Machine-learning estimates, not calculations

estimated HSE06 predicts that the P_C-V_Si pair in 4H-SiC has a binding energy for all-neutral constituents of 4.29 eV.